# Estimates from a network trained on simulations

ML-r2SCAN meta-GGA gives a NbN/BP(001) Schottky junction an interface energy of 0.44 J/m².
ML-r2SCAN meta-GGA predicts that a HfGa2/InGaAs2(001) Schottky junction has an interface energy of 0.68 J/m².
ML-r2SCAN meta-GGA predicts that an AuSn/ZnSe(001) Schottky junction has an interface energy of 0.64 J/m².
ML-r2SCAN meta-GGA gives WGe2 on Si(001) an interface energy of 1.13 J/m².